Estimates for ideal, clean interfaces

Task: estimate the ML-predicted r²SCAN+rVV10 result for P6/mmm LaGa2(0001) on P63/mmc Ru(10-10).
Answer: ideal work of separation 3.9 J m-2